Surrogate-model predictions

We ran ML-r2SCAN+rVV10 on Pnma CoB(110) on Pm-3m CoGa(110) and found that its work of separation is 3.97 J/m².